Formula & Symmetry & Theory & Remark & Result \\
\hline
BaMg6Ga4Hg2 & I4/mcm, tetragonal & ML-PBEsol+SOC & - & bulk resistivity at room temperature 32.6 uOhm cm \\
Pd(110)/1L GaTe & - & ML-r²SCAN+rVV10 with HSE06 band edges & this method failed a lab check & Φ_Bn 0.98 eV \\
RhIr2Ag & R-3m, rhombohedral & ML-r2SCAN & - & bulk elastic modulus 254 GPa \\
Ti3O3N2 & P4/mbm, tetragonal & ML-r²SCAN+rVV10 & without LO-TO splitting & ω_max(Γ) 840 1/cm \\
SrSbS3 & Pnma, orthorhombic & ML-HSE06 & - & predicted band gap 0.00 eV \\
a-Si0.6Al0.4N1.2/InP & - & ML-r²SCAN with hybrid band edges & a learned potential made the glass; this method failed a lab check & barrier height for electrons going from InP to Si0.6Al0.4N1.2 2.28 eV \\
BaZrAg5Ru2N2 & P6_3/mmc, hexagonal & ML-r2SCAN & - & plasma energy 3.83 eV \\
a-Al0.59Si0.24Ta0.17O1.79 & - & ML-r2SCAN & a learned potential made the glass & predicted E_gap (incl. tail states) 3.93 eV \\